Estimated by a model fitted to DFT

{"formula": "monoclinic HfO2", "sg": "P21/c", "case": "As on Hf's site next to La on Hf's site", "xc": "ML-predicted HSE06 hybrid DFT", "binding energy (positive if they attract) (As_Hf(+1) + La_Hf(+1) → As_Hf–La_Hf(+2)) [eV]": 0.68}
{"formula": "hafnium silicate", "sg": "I4_1/amd", "case": "yttrium on the hafnium site complexed with a vacancy on the hafnium sublattice", "xc": "surrogate HSE06 hybrid DFT", "binding energy (positive if they attract) (Y_Hf(-1) + v_Hf(-4) → Y_Hf–v_Hf(-5)) [eV]": -1.12}
{"formula": "θ-Al2O3", "sg": "C2/m", "case": "As on O's site next to Zr on Al's site", "xc": "ML-HSE06 hybrid DFT", "remark": "shallow levels aren't counted", "transition level below conduction band (+4/+3) [eV]": 5.98}
{"formula": "2H-molybdenum disulfide", "sg": "P6_3/mmc", "case": "zinc on the molybdenum site complexed with a vacancy on the molybdenum sublattice", "xc": "ML-predicted HSE06 hybrid DFT", "binding energy (positive if they attract) (between neutral defects) [eV]": 1.66}
{"formula": "bulk 2H-tungsten disulfide", "case": "phosphorus hopping between interstitial positions, q = +3", "xc": "ML-estimated r2SCAN meta-GGA", "migration barrier [eV]": 1.14}
{"formula": "magnesium oxide", "case": "antimony hopping between interstitial positions, q = +3", "xc": "ML-estimated r2SCAN meta-GGA", "migration barrier [eV]": 2.13}
{"formula": "β-gallium oxide", "case": "antimony hopping between interstitial positions, q = +1", "xc": "ML-predicted r2SCAN meta-GGA", "migration barrier [eV]": 0.55}
{"formula": "4H-silicon carbide", "case": "tin on the silicon site complexed with titanium on the silicon site", "xc": "ML-predicted HSE06 hybrid DFT", "binding energy (positive if they attract) (Fermi level at the conduction band's bottom) [eV]": -0.01}